Estimates for ideal, clean interfaces

estimated r²SCAN+rVV10 predicts that a hexagonal Ti3AlC2(0001)/cubic Ir2P(100) junction has an ideal work of separation of 6.21 J/m2. estimated r²SCAN+rVV10 predicts that a tetragonal AgLaOS(102)/tetragonal Cu2CdGeSe4(001) junction has an ideal work of separation of 0.76 J/m2.